ML estimates for possibly hypothetical materials (not first-principles results)

ScRuIn2 (Cmcm) by ML-r²SCAN => rms Fermi velocity 5.1 ×10⁵ m/s
monoclinic CuHfInO3 (P2_1/m) by ML-r²SCAN+rVV10 => cohesive energy 5.9 eV/atom
hexagonal La2MgSc2Y (P6_3/mmc) by ML-r²SCAN => permittivity at 633 nm (ε2) 21
CaScRh2 (P4/mmm) by ML-r²SCAN => reflectance (450 nm) 36 %